Estimates, from a fitted model

Columns: ML-estimated lattice component of the thermal conductivity [W/(m K)]; ML-estimated volume per atom [Å³]; ML-estimated θ_D [kelvin]; ML-estimated bulk modulus [GPa]
ErAlRu2 11.8 16.29 320 162
Pnma Ca5Cu2Sb6 1.58 27.4 252 46.4
P63/mmc EuHgAs 1.10 26.2 181 46.0
Ca3.84Er0.16Bi3 0.86 31.6 177 41.5
MgAg2Te4Sn 0.82 32.4 164 36.1
Zn3Sb1.5Co0.49Te0.005Se0.005 1.41 19.75 248 68
RuCuSb6 2.10 25.2 233 73
half-Heusler ZrSbRu 6.7 20.3 280 145
In0.69Sn0.31Te 0.74 31.4 167 30.7
TiSeB 24.6 14.01 444 76
Ca2Rh5AgSb6 1.90 20.9 262 101
GeTeS 2.15 28.3 179 20.1
Gd2YCoSb2As2 2.42 23.2 258 76
F-43m Ta0.81Co0.2Fe0.8Sb 4.15 17.39 324 155
RhAgBi6 0.68 27.8 111 48.7
P-3m1 Bi2Cd2Sr 1.12 31.6 150 38.5
LuIrSb 3.69 20.5 228 142
Fm-3m VGeRu2 8.0 13.36 436 251
P-3m1 EuBe2Sb2 6.7 22.8 268 51
Sm3Nb3SiO14 2.15 12.68 442 161
Fe0.68Ni2.32P 3.23 11.27 389 195
Yb0.94Fe3.3Co0.7Sb12.07 1.25 22.1 279 89
OsCa3 2.61 30.8 215 35.2
TbMg2Sb2 4.34 27.7 263 46.2